# Learned estimates of DFT results for known or invented materials (not first-principles results)

ML-r²SCAN predicts that glassy Co61Fe22P17 (remark: a learned potential made the glass) has a formation energy of -0.09 eV/atom. ML-r²SCAN predicts that the (11-1) surface of Cu7BGe (Cm) has a surface energy of 1.35 J/m2. ML-r²SCAN, from the Fermi surface gives YHf3Ru4 (R-3m) a mean plasma frequency of 4.89 eV. ML-r²SCAN gives the (001) surface of K4LiF5 (Pmmm) an ionization energy of 5.90 eV. ML-r²SCAN gives Sb30As14Se56 glass (remark: a learned potential made the glass) a static dielectric constant of 22.8. ML-r²SCAN predicts that Mn3CrS6 (R-3) has a formation energy of -0.90 eV/atom. ML-r²SCAN+rVV10 predicts that Ge21Si18Sn12Te49 glass (remark: a learned potential made the glass) has a formation energy of 0.02 eV/atom. ML-r²SCAN+rVV10 with HSE06 band edges predicts that the SiO2(101) [P4_12_12]/SeO2(100) [P4_2/mbc] heterointerface has a valence offset (film less substrate) of -1.30 eV. ML-r²SCAN+rVV10 predicts that monolayer HfS2 on Bi(01-12) has a unrelaxed work of separation of 0.34 J/m². ML-r²SCAN+rVV10 gives 1L-SnO contacted by ZrN(100) a unrelaxed work of separation of 0.93 J/m². ML-r²SCAN+rVV10 gives As23Sb20Te29Se28 glass (remark: a learned potential made the glass) a Young's modulus of 18.9 GPa. ML-r²SCAN gives the Ta5O2 (100) surface (C2/c) an adsorption energy of F by r2SCAN of -2.24 eV. ML-r²SCAN+rVV10 predicts that As41Sb14Se45 glass (remark: a learned potential made the glass) has a Young's modulus of 18.0 GPa. ML-r²SCAN+rVV10 gives W(100) [Im-3m] on Ba5Ta4O15(0001) [P-3m1] (remark: this method failed a lab check) a work of separation of 1.46 J/m². ML-r²SCAN gives SrAu4Sn (F-43m) a predicted band gap of 0.00 eV. ML-r²SCAN gives Sr3Al12Cr2Ir2Rh7 (Pmma) a plasma frequency of 2.69 eV. ML-r²SCAN gives the neutral point defect V_Sr in SrLaSn2 (Pmc2_1) (Sr-rich) a formation energy of 2.38 eV. ML-r²SCAN gives CsNa2Y4InF18 (Cc) a formation energy of -3.85 eV/atom. ML-r²SCAN gives SrZnIn (P6_3/mmc) a predicted band gap of 0.00 eV. an ML model of a learned potential gives 54GeO2-46SiO2 glass (mol%) a density of 2.72 g/cm³. ML-r²SCAN+rVV10 with HSE06 band edges predicts that the NaMgF3(010) [Pnma]/WSe2(0001) [P6_3/mmc] heterointerface has a valence offset (film less substrate) of -4.51 eV. ML-r²SCAN with hybrid band edges gives amorphous Ga0.6Sc0.4O1.5 on 4H-SiC (remark: a learned potential made the glass; this method failed a lab check) an electron barrier of -0.19 eV. ML-r²SCAN+rVV10 gives the Ca2P2S6 (001) surface (C2/m) a surface energy of 0.17 J/m2. ML-r²SCAN+rVV10 with HSE06 band edges predicts that 1L-ZrSe2 contacted by W(110) (remark: this method failed a lab check) has an electron barrier of 0.37 eV.